Neural-network predictions for possibly hypothetical materials (not simulated directly)

Formula; Space group; Functional; d ln M/d ln V
V3Zn4; P21/m; ML-DFT-r2SCAN; 3.7
orthorhombic LuTaRuW2; #31; ML-DFT-r2SCAN; 5.6
monoclinic Hf5V2Sb2As; #6; ML-DFT-r2SCAN; 3.0
CuCrP2Te6; C2; ML-r²SCAN+rVV10; 0.3
tetragonal NiHf6Zn; #123; ML-DFT-r2SCAN; 4.8
monoclinic RhV2Te4; #12; ML-DFT-r2SCAN; 0.8
tetragonal V5Cr4Ni; #123; ML-DFT-r2SCAN; 4.6
Mn5SbFe4; P4/mmm; ML-DFT-r2SCAN; 0.7